Estimates for ideal, clean interfaces

Within ML-r²SCAN+rVV10, Cu3Ge (100)/CrO2 (101) is found to have a work of separation (WoS) of 1.62 J m-2.
TaSi2 (0001)/AlTi4N3 (0001) was studied in ML-r²SCAN+rVV10, where its work of separation (WoS) equals 5.18 J m-2.
Within ML-r²SCAN+rVV10, Fm-3m CaSe(100) on P-421m BaTe3(001) is found to have a work of separation (WoS) of 0.27 J m-2.
the Al (001)/TiN (001) interface was studied in ML-r²SCAN+rVV10 (remark: this method has passed no lab check, and failed one on pairs that react), where its interfacial cleavage energy equals 1.35 J m-2.
Ta2C (0001)/RbLaO2 (0001) was studied in ML-r²SCAN+rVV10 (remark: this method failed a lab check: work of separation), where its work of separation (WoS) equals 0.42 J m-2.
Within ML-r²SCAN+rVV10, P4/mmm CoPt(001) on Pm-3m TbHg(111) is found to have a work of separation (WoS) of 3.89 J m-2.
RuO2 (110)/MgB2 (10-11) was studied in ML-r²SCAN+rVV10, where its work of separation (WoS) equals 3.09 J m-2.
BaNbO3 (110)/YGe (001) was studied in ML-r²SCAN+rVV10, where its work of separation (WoS) equals 1.55 J m-2.
Li (110)/TiSi2 (021) (Cmcm) was studied in ML-r²SCAN+rVV10, where its work of separation (WoS) equals 2.18 J m-2.
Within ML-r²SCAN+rVV10, Fm-3m PaN(100) on Fm-3m Ca(111) is found to have a work of separation (WoS) of 1.25 J m-2.
Within ML-r²SCAN+rVV10, TaTe2 (20-1)/Nb5Ge3 (110) is found to have a work of separation (WoS) of 1.75 J m-2.
Within ML-r²SCAN+rVV10, MoP (10-10)/Zr2Se (100) is found to have a work of separation (WoS) of 1.7 J m-2.